Estimated by a model fitted to DFT

P63/mmc Ru(10-10) on C2/c GdNbO4(110)
functional: ML-predicted r²SCAN+rVV10
remark: this method failed a lab check: work of separation
work of separation W_sep: 1.3 J/m²